# Properties predicted by machine learning for real and hypothetical materials

We ran ML-HSE06 with spin–orbit coupling on the interface of InGaAs (93.75% In) with In<sub>0.25</sub>Al<sub>0.75</sub>As<sub>0.5625</sub>Sb<sub>0.4375</sub>, coherently strained to (001)-oriented In<sub>0.6875</sub>Ga<sub>0.3125</sub>As (remark: this method failed a lab check) and found that its conduction-band offset (In<sub>0.25</sub>Al<sub>0.75</sub>As<sub>0.5625</sub>Sb<sub>0.4375</sub> minus In<sub>0.9375</sub>Ga<sub>0.0625</sub>As) is 1.19 eV.